Compound; Space group; Case; Functional; Remark; Result
infinite-layer CaCuO2; -; absolute temperature 300 K; ML-r²SCAN; -; isotopically pure lattice thermal conductivity 10.4 W m-1 K-1
Sr2ZnO3; No. 70; -; ML-r²SCAN; -; bulk modulus B 92 GPa
orthorhombic Sc2W3O12; -; -; ML-PBE0; -; estimated band gap Eg 6.79 eV
BeSnBi2; No. 122; -; ML-r²SCAN+rVV10; -; intraband plasma frequency 0.99 eV
Nb6InSb; No. 200; -; ML-r²SCAN, quasi-harmonic to first order; -; αV/3 at room temperature (r2SCAN) 7.6 ppm/°C
Ag4MgMo2Te8O24; No. 1; -; ML-r²SCAN+U; -; formation energy from the elements -1.27 eV per atom
amorphous Ge0.44B0.32Nb0.24O1.96; -; -; ML-r²SCAN+rVV10; a learned potential made the glass; volumetric mass density 3.35 g/cc
LaAgTe2; No. 113; Ag_Te; ML-HSE; further charges may be stable; (0/−) CTL above the VBM 1.26 eV
amorphous silicon aluminum oxynitride (Si0.75Al0.25O1.557N0.212); -; -; ML-r²SCAN+rVV10; a learned potential made the glass; formation energy E_f -2.73 eV per atom
BaBiO(AsO4); No. 2; absolute temperature 300 K; ML-r²SCAN; -; isotopically pure lattice thermal conductivity 2.11 W m-1 K-1
LaSbO4; No. 14; (100) facet; ML-r²SCAN; -; ionization energy 5.95 eV
LiBeN; No. 129; (001) facet; ML-r²SCAN+rVV10; -; ionization energy 2.58 eV
Ga0.9375Al0.0625N/Al0.8125In0.1875N interface grown on Al0.5Ga0.5N(0001); -; -; ML-HSE06 with spin–orbit coupling; this method failed a lab check; conduction band offset Ec(In0.1875Al0.8125N) − Ec(Al0.0625Ga0.9375N) 0.20 eV
Ru2IrGe; No. 38; -; ML-r²SCAN; -; formation energy from the elements -0.04 eV per atom
trigonal SiO2(01-11)/ZrS3(001) junction; -; -; ML-r²SCAN+rVV10 with HSE06 band edges; -; valence band offset Ev(SiO2) − Ev(ZrS3) -2.38 eV
CoSnF4; P63/mcm; -; ML-HSE; -; estimated band gap Eg 4.22 eV